Calculated results with some random noise added

formula	space group	system	theory	result
wurtzite AlN	P63mc	Ge on Al's site next to a vacancy of Al	approximate HSE06	(+2/+1) level relative to the valence band maximum -0.17 eV
sapphire (Al<sub>2</sub>O<sub>3</sub>)	-	Zn<sub>Al</sub>-V<sub>O</sub> complex	approximate HSE06	(+2/+1) level's depth below the conduction band minimum 7.66 eV